Surrogate-model predictions

Q: What does ML-predicted HSE06 give for Cl substituting for Si next to an O_C substitution in 4H-SiC?
A: The stabilization energy of the pair in Cl_Si(0) + O_C(0) → Cl_Si–O_C(0) is 3.61 eV.

Task: estimate the ML-predicted HSE06 result for an extra Na atom between lattice sites next to Mn substituting for Ga in beta-Ga2O3.
Answer: binding energy at E_F = the host's own trapped hole's level -0.64 eV

Task: estimate the ML-HSE06 result for a nearest-neighbor pair of a Nb atom occupying an In site and Mg at an In site in cubic InP (F-43m).
Answer: fixed-charge binding energy (q = 0) 0.31 eV

Q: What does ML-HSE06 give for a single Na interstitial and N substituting for O on neighbouring sites in HfZrO4 (Pc) (an ordered alloy) (remark: shallow levels aren't counted)?
A: The transition level above valence band (+6/+4) is 1.12 eV.

Q: What does estimated HSE06 give for a Cd atom occupying a Si site paired with a Te_N substitution in orthorhombic Si2N2O?
A: The binding energy for Cd_Si(+1) + Te_N(+2) → Cd_Si–Te_N(+3) is 2.74 eV.

Task: estimate the ML-HSE06 result for Si on the Zr sublattice next to a single Al atom replacing Zr in monoclinic ZrO2 (remark: shallow levels aren't counted).
Answer: -1/-3 charge-state transition energy above the VBM 5.05 eV

Task: estimate the ML-HSE06 result for the 0 state of Ta atom at an interstitial site in hafnon, HfSiO4.
Answer: migration barrier 0.73 eV

Task: estimate the ML-estimated HSE06 result for the Be_Ce-V_O complex in fluorite CeO2.
Answer: complex binding energy for total charge -1 1.1 eV